ML-HSE06 + spin-orbit coupling gives the MgS/Hg0.1875Zn0.25Cd0.3125Mg0.25Se interface, pseudomorphic on Zn0.625Cd0.375Se(001) (remark: this method failed a lab check) a conduction band offset ΔE_c (positive if lower in MgS) of -1.3 eV.
ML-HSE06 + spin-orbit coupling predicts that the Si0.09375Ge0.90625/Al0.5Ga0.5As interface, pseudomorphic on GaAs(001) (remark: this method failed a lab check) has a conduction band offset ΔE_c (positive if lower in Si0.09375Ge0.90625) of 0.3 eV.
ML-HSE06 + spin-orbit coupling gives the Zn0.1875Mg0.8125Se/In0.25Al0.75As interface, pseudomorphic on InP(110) (remark: this method failed a lab check) a conduction band offset ΔE_c (positive if lower in Zn0.1875Mg0.8125Se) of 0.0 eV.
ML-HSE06 + spin-orbit coupling gives In0.4375Al0.4375Ga0.125As/Si0.875Sn0.125 on Ge(110) (remark: this method failed a lab check) a conduction band offset ΔE_c (positive if lower in In0.4375Al0.4375Ga0.125As) of -0.3 eV.
ML-HSE06 + spin-orbit coupling gives the Si0.125Ge0.875/Si0.75Ge0.25 interface, pseudomorphic on Si(001) (remark: this method failed a lab check) a conduction band offset ΔE_c (positive if lower in Si0.125Ge0.875) of -0.3 eV.
ML-HSE06 + spin-orbit coupling gives the In0.5Al0.125Ga0.375As/In0.5625Al0.4375P interface, pseudomorphic on In0.05Ga0.95As(001) (remark: this method failed a lab check) a conduction band offset ΔE_c (positive if lower in In0.5Al0.125Ga0.375As) of 0.5 eV.
ML-HSE06 + spin-orbit coupling gives the Zn0.625Cd0.375Se0.5Te0.5/In0.1875Al0.8125As0.375Sb0.625 interface, pseudomorphic on InAs(001) (remark: this method failed a lab check) a conduction band offset ΔE_c (positive if lower in Zn0.625Cd0.375Se0.5Te0.5) of 0.5 eV.
ML-HSE06 + spin-orbit coupling gives the In0.5Al0.5As0.375P0.625/GaAs0.8125P0.1875 interface, pseudomorphic on AlAs0.875P0.125(110) (remark: this method failed a lab check) a conduction band offset ΔE_c (positive if lower in In0.5Al0.5As0.375P0.625) of 0.0 eV.
ML-HSE06 + spin-orbit coupling gives the AlAs0.875P0.125/Ge0.875Sn0.125 interface, pseudomorphic on Si0.0625Ge0.9375(001) (remark: this method failed a lab check) a conduction band offset ΔE_c (positive if lower in AlAs0.875P0.125) of 0.0 eV.
ML-HSE06 + spin-orbit coupling predicts that the In0.3125Ga0.6875As/Al0.75Ga0.25As0.0625P0.9375 interface, pseudomorphic on In0.375Al0.625As(001) (remark: this method failed a lab check) has a conduction band offset ΔE_c (positive if lower in In0.3125Ga0.6875As) of 0.3 eV.
ML-HSE06 + spin-orbit coupling predicts that Ge/GaAs0.3125Sb0.6875 on GaAs(001) (remark: this method failed a lab check) has a conduction band offset ΔE_c (positive if lower in Ge) of 0.1 eV.
ML-HSE06 + spin-orbit coupling predicts that the CdSe0.1875Te0.8125/Hg0.375Cd0.625S0.25Te0.75 interface, pseudomorphic on CdTe(001) (remark: this method failed a lab check) has a conduction band offset ΔE_c (positive if lower in CdSe0.1875Te0.8125) of -0.5 eV.